Estimates, from a fitted model

Columns: ML-estimated enthalpy of formation [eV per atom]; ML-estimated highest phonon frequency [cm-1]; ML-estimated average atomic volume [Å³ per atom]; ML-estimated bulk modulus B [gigapascals]; ML-estimated coefficient of linear thermal expansion [10⁻⁶/K]
CsPb0.21Sn0.79I3: -1.04 110 46.0 14.3 30.3
Br10CdHg2Tl4: -0.83 190 31.7 17.2 30.2
Dy0.6Lu0.4H2.9: -0.63 1600 9.48 85 13.2
CdN2: 0.29 1700 15.10 67 13.1
AgCdF3: -1.87 420 14.23 72 17.6
Cu2O5: -0.23 870 11.27 51 12.9
C3CaN4: -0.25 2300 12.91 55 13.2
AlGe: -0.05 330 20.3 69 11.4
Pd2W: -0.06 220 14.68 248 8.4
LiNa3Te2: -1.11 270 27.5 23.0 33.2
FOPr: -4.16 440 15.18 122 12.6
BrF2NaO2: -1.10 770 15.37 21.6 43.1
La6O12W: -3.52 740 15.75 127 9.8
BrNaO4: -0.42 920 14.15 21.0 46.9
TbBrO: -3.27 490 20.0 47.8 17.3
HoPt1.26Zn0.74: -1.01 210 19.12 124 12.0
O5Si2Tl2: -2.32 1100 16.92 36.0 13.6
Tl2O0.08S2.92: -0.24 490 26.3 22.4 21.3
Co3Te4: -0.19 250 20.0 73 13.6
CuFe5: 0.06 310 12.09 139 11.5
CaO6: -0.84 1400 14.09 24.5 24.7
MnSe6: -0.20 270 25.9 18.5 25.9
Fe9Mo3Nb: -0.04 330 12.62 223 10.1
Fe2Se3: -0.35 280 18.20 34.4 23.1